ML estimates for known or invented materials (not calculations)

Q: What does ML-r2SCAN+rVV10 with HSE06 band edges give for the NiSi2(110)–1L-PdS2 interface (remark: this method failed a lab check)?
A: The Schottky barrier Φ_n is 0.7 eV.

Q: What does ML-r²SCAN give for rhombohedral Ba3InAlO6 (R-3c)?
A: The compression modulus is 109 GPa.